Machine-learning estimates for real and hypothetical materials:

With ML-r²SCAN, we obtain for strontium scandium iridium oxide (SrScIrO₆) (I4/m) a g(EF) of 0.440 per eV per atom.
With ML-r2SCAN+rVV10 and r2SCAN, we obtain for Sr2ZnI6 (Pc) an unsigned hydrostatic piezo coefficient dh of 2.85 pC/N.